Pt6CuBi (P4/mmm)
functional: ML-r2SCAN
highest plasma frequency: 3.88 eV